Surrogate-model predictions

ML-predicted DFT-HSE06 run on monoclinic HfO2 (space group P21/c), Te on O's site next to interstitial Fe (remark: shallow levels aren't counted) finished: transition level below conduction band (-1/-2) = 0.39 eV